These calculated values have been blurred a little, so none is exact

{"compound": "A-type La2O3", "system": "vacant O site beside a Hf_La substitution", "method": "approximate HSE06", "+2/+1 transition level relative to the CBM (downward) [eV]": 1.13}
{"compound": "HfO2", "space_group": "Pca21", "system": "1NN complex of substitutional Ta on the Hf site with one Al atom in place of a host Hf atom", "method": "approximate HSE06", "remark": "some electrons of Al_Hf–Ta_Hf(-3) may be the host's own", "complex binding energy, Al_Hf(-1) + Ta_Hf(-2) → Al_Hf–Ta_Hf(-3) [eV]": 0}
{"compound": "GeO2", "space_group": "P3121", "system": "Ga(i) with charge +1, α-quartz", "method": "approximate r2SCAN", "remark": "The lowest form's or the saddle's largest moves, in the smaller cell and then in HSE06, add up to over 0.8 Å, so HSE06's value is less sure", "migration barrier (along [0 0 1]) [eV]": 1.3}
{"compound": "Y3Al5O12", "system": "Br interstitial carrying total charge -1, garnet", "method": "approximate r2SCAN", "remark": "In r2SCAN a form with the displaced host atom further from the guest, or the host further rearranged, lies up to 0.9 eV below the lowest compact form", "rate-limiting migration barrier (in all three dimensions) [eV]": 1.25}
{"compound": "C", "space_group": "Fd-3m", "system": "vacancy on the C sublattice with O on the C sublattice as its nearest neighbour", "method": "approximate HSE06", "binding energy for O_C(+1) + v_C(0) → O_C–v_C(+1) [eV]": 5.23}
{"compound": "α-Al2O3", "system": "interstitial Au in charge state -1", "method": "approximate HSE06", "remark": "In r2SCAN a form with the displaced host atom further from the guest, or the host further rearranged, lies up to 0.1 eV below the lowest compact form", "rate-limiting migration barrier (in all three dimensions) [eV]": 1.13}
{"compound": "diamond cubic Si", "space_group": "Fd-3m", "system": "substitutional Bi on the Si site and one C atom in place of a host Si atom side by side", "method": "approximate HSE06", "energy lowering upon pairing, Bi_Si(0) + C_Si(0) → Bi_Si–C_Si(0) [eV]": 0.46}
{"compound": "HfZrO4", "space_group": "Pc", "system": "La-on-Zr substitution and the H interstitial side by side, an ordered alloy", "method": "approximate HSE06", "charge-neutral pair binding energy [eV]": 4.22}